* Zn4Zr3TiO12 in No. 4: ML-HSE06 hybrid DFT predicted energy band gap 4.9 eV
* LaUTe2S2 in No. 20: ML-HSE06 hybrid DFT predicted energy band gap 0.2 eV